Estimates, from a fitted model

# ML-estimated C_12 [GPa]; ML-estimated melting point [K]; ML-estimated Debye temperature [kelvin]; ML-estimated bulk modulus [GPa]; ML-estimated highest phonon frequency ω_max [cm⁻¹]
SiCd₂ = 41.6 850 273 63 208
Er₀.₆Y₀.₄ = 28.8 1600 195 42.9 140
Si₀.₇₁Pb₀.₂₉ = 38.5 890 276 69 475
Sr(BrO3)2 = 22.7 780 257 31.9 827
KCl0.56Br0.44 = 7.4 980 199 17.1 151
Y₀.₉Tm₀.₁ = 28.4 1600 225 41.6 156
Ca₀.₁La₀.₉Ni₄.₁Mn₀.₉₁ = 94 1400 314 120 291
CrMo = 112 2400 510 208 273
CrCoAu = 122 1500 313 163 247
Eu₀.₉₇Pr₀.₀₃ = 12.1 1100 118 11.7 105
CsHoSe₂ = 20.6 1700 204 39.5 180
CeO = 44.4 2900 386 131 271
AlGeRh2 = 156 1800 366 208 330
PdCo₂ = 136 1600 389 189 255
NdInSe₃ = 44.1 1300 218 63 215
Cd0.9Cu0.1O = 108 1400 317 137 471
cubic ZnCr₀.₈₇Fe₁.₁₃O₄ (Fd3̄m, #227) = 147 1800 556 179 681
TaB₁₂ = 148 2300 861 254 1107
Zn₂GeSe₀.₈O₃.₂ = 71 1500 329 84 737
tetragonal K₅Al₃F₁₄ (P4/mnc, #128) = 21.6 1000 360 34.5 647
Be0.8S0.2 = 37.2 1800 931 104 733
Mn₀.₂₉Mo₀.₇₁ = 135 2000 408 236 306
MnRuSb = 97 1500 286 118 238
Si₀.₈Cu₆.₀₀₄Zr₀.₃₁₆W₀.₈₈ = 126 1400 331 163 350
Mo₀.₇W₀.₃C₁.₀₀₇ = 228 3000 736 373 687
ZrC₂ = 122 2800 640 193 1119
Pm2H3 = 40.4 1500 347 72 947
Yb2Ir2S7 = 52 1700 263 93 371
Ho₁.₉₉Ni₀.₀₁O₃ = 111 2700 391 152 603
Rb₀.₉₅Cs₀.₀₅Br = 5.0 940 134 14.0 94.9
Fe₂O = 105 1500 356 129 490
F₃Si₇ = 31.1 950 439 52 556